A machine-learned model estimated all of the following values to approximate the stated functional; they are not calculations or measurements. Some random noise has been added.

If you need the binding energy of the complex for neutral defects (positive if bound) for the (Mg_Ge + Br_Ge) complex in Ge, ML-estimated DFT-HSE06 gives 2.5 eV.
In ML-estimated DFT-r2SCAN, the impurity-modified work of separation associated with an interface holding 1.43 ML of O between Bi(0001) and Ta-terminated Ta2AlC(0001) (remark: not checked against measurements) is about 0.09 J m⁻².
In the ML-estimated DFT-r2SCAN description of one Sn atom in place of a host Si atom placed at the NiZn (relaxed from COD 1538139)-on-Si(001) interface (remark: an idealized interface), the segregation energy per dopant atom is about -0.8 eV.
Based on ML-estimated DFT-r2SCAN, the film-substrate work of separation (including relaxation, with the impurity remaining on the surface where it is more stable) for In(101) bonded to MoB2(10-14) with H at 5.3 atoms per nm² in between (remark: not checked against measurements) is estimated at 0.7 J m⁻².
When Ir(001) in contact with RuO2(110) across an interface containing Cl at an areal density of 6.4 nm^-2 (remark: this method has passed no lab check, and failed one on pairs that react) is treated with ML-estimated r2SCAN+rVV10, the interfacial work of separation is 0.6 J m⁻².
Entry for the interface between Rh(111) and LaAlO3(10-10) containing 6.4e14 atoms/cm² of O (remark: this method failed a lab check: a work of adhesion's change between two substrates): ML-estimated r2SCAN+rVV10 work of separation (relaxed separated slabs minus the joined interface, per unit area, with the impurity on its preferred side) = about 1.0 J m⁻².
Method: ML-estimated DFT-HSE06; property: complex binding energy for neutral pair from neutral constituents (energy released on pairing); structure: the B–S complex (B_i–S_i) in rutile (titanium dioxide); value: 1.3 eV.
Density functional theory with ML-estimated DFT-HSE06 puts the binding energy (positive if they attract) (between neutral defects) for Nb on Ge's site next to Zr on Ge's site in diamond-cubic Ge (Fd-3m) at 2.4 eV.
The binding energy E_b (energy cost of separating the pair) for neutral defects obtained with ML-estimated DFT-HSE06 for Sr on Si's site next to W on Si's site in zinc-blende SiGe (F-43m, an ordered alloy) is 0.84 eV.
The pairing energy for neutral pair from neutral constituents (energy cost of separating the pair) for the (Fe_{i}–Sc_{Ce}) defect complex in ceria (cerium(IV) oxide), according to ML-estimated DFT-HSE06, is about 1.8 eV.
With the ML-estimated DFT-HSE06 functional, the binding energy (positive if they attract) (between neutral defects) for Au on Si's site next to interstitial Ni in diamond cubic Si (Fd-3m) works out to about 1.3 eV.
ML-estimated DFT-r2SCAN impurity-modified work of separation for the interface between Al(111) and V-terminated VB2(0001) containing 1.1e15 atoms/cm² of H (remark: not checked against measurements): 1.57 J m⁻².
Applied to Cu(111) deposited over Cl impurities at 1.3e15 cm⁻² on TaN-terminated ε-TaN-structured TaN(11-21) (remark: not checked against measurements), ML-estimated DFT-r2SCAN gives the work of separation (relaxed, with the impurity staying on whichever surface gives the lower energy) as 1.7 J m⁻².
When Er5Si3 on Si(001) with an interstitial H atom at the interface (remark: an idealized interface) is treated with ML-estimated DFT-r2SCAN, the segregation energy (final minus initial energy as the dopant leaves the semiconductor interior for the best interface site) is -2.0 eV.
